Calculated results with some random noise added

- beta-Ga2O3 in C2/m, C on O's site next to S on O's site: approximate HSE06 (remark: C_O–S_O(+6) may not be converged; the host may rearrange around C_O–S_O(+6); C_O(+5) may not be converged; S_O(+4) may not be converged; the host may rearrange around S_O(+4)) binding energy for Fermi level at the host's own trapped hole's level (positive = bound) -3.3 eV